Machine-learning estimates, not calculations

ML-predicted r²SCAN+rVV10 predicts that PtCoO2 (0001) [R-3m] on a Cu2CdGeTe4 (110) [I-42m] substrate (remark: this method failed a lab check: work of separation) has a work of separation per unit area of 3.2 J m-2.
ML-predicted r²SCAN+rVV10 gives Cmcm HfGe2(001) on C2/c LaNbO4(010) (remark: this method failed a lab check: work of separation) a work of separation per unit area of 1.1 J m-2.
ML-predicted r²SCAN+rVV10 predicts that In (101) [I4/mmm] on a ZnCr2O4 (110) [Fd-3m] substrate (remark: this method failed a lab check: work of separation) has a work of separation per unit area of 1.3 J m-2.
ML-predicted r²SCAN+rVV10 gives YCu5 (10-10) [P6/mmm] on a ZnCO3 (10-14) [R-3c] substrate (remark: this method failed a lab check: work of separation) a work of separation per unit area of 1.4 J m-2.
ML-predicted r²SCAN+rVV10 predicts that LiNbO2 (0001) [P6_3/mmc] on a Na3As (0001) [P6_3/mmc] substrate has a work of separation per unit area of 1.1 J m-2.
ML-predicted r²SCAN+rVV10 predicts that HfRu (100) [Pm-3m] on a FeNi (001) [P4/mmm] substrate has a work of separation per unit area of 4.2 J m-2.
ML-predicted r²SCAN+rVV10 gives P63/mmc Co(0001) on P6/mmm LaZn5(10-10) a work of separation per unit area of 3.1 J m-2.
ML-predicted r²SCAN+rVV10 predicts that P42/mnm SnO2(110) on C2/m CuNbO3(110) has a work of separation per unit area of 1.8 J m-2.